Ga–Ge–As–Te–Se glass (20 at.% Ga, 21 at.% Ge, 7 at.% As, 32 at.% Te and 20 at.% Se) | an ML model of a learned potential | density (d): 5.00 g cm⁻³
Ga–Si–As–Te–Se glass (8 at.% Ga, 8 at.% Si, 28 at.% As, 17 at.% Te and 39 at.% Se) | an ML model of a learned potential | density (d): 4.39 g cm⁻³
Te-Ta-Ti-O-N glass (cation ratio Te:Ta:Ti = 45:38:17, N/(N+O) = 0.15) | an ML model of a learned potential | density (d): 5.46 g cm⁻³
Ga–Ge–Sb–S glass (18 at.% Ga, 14 at.% Ge, 5 at.% Sb and 63 at.% S) | an ML model of a learned potential | density (d): 3.13 g cm⁻³
amorphous Ta58Sb42 oxide | an ML model of a learned potential | density (d): 5.60 g cm⁻³
amorphous Ge37As8S55 | an ML model of a learned potential | density (d): 3.22 g cm⁻³
amorphous Si51Y49 oxynitride with 37% N | an ML model of a learned potential | density (d): 4.12 g cm⁻³
Y-Ga-O-N glass (cation ratio Y:Ga = 54:46, N/(N+O) = 0.05) | an ML model of a learned potential | density (d): 4.77 g cm⁻³
Al–Se glass (27 at.% Al and 73 at.% Se) | an ML model of a learned potential | density (d): 3.82 g cm⁻³
Ga–Ge–As–Te–S glass (17 at.% Ga, 24 at.% Ge, 29 at.% As, 23 at.% Te and 7 at.% S) | an ML model of a learned potential | density (d): 4.93 g cm⁻³
Ge–As–Se glass (43 at.% Ge, 14 at.% As and 43 at.% Se) | an ML model of a learned potential | density (d): 4.63 g cm⁻³
amorphous Ta58Si22Y20 oxynitride with 40% N | an ML model of a learned potential | density (d): 6.09 g cm⁻³